Machine-learning estimates for possibly hypothetical materials (not first-principles results).

compound & theory & band offset VBM(film) − VBM(substrate) [eV] \\
\hline
P41212 SiO2(100) on P3221 SiO2(01-11) & ML-r2SCAN+rVV10 with HSE06 band edges & 0.12 \\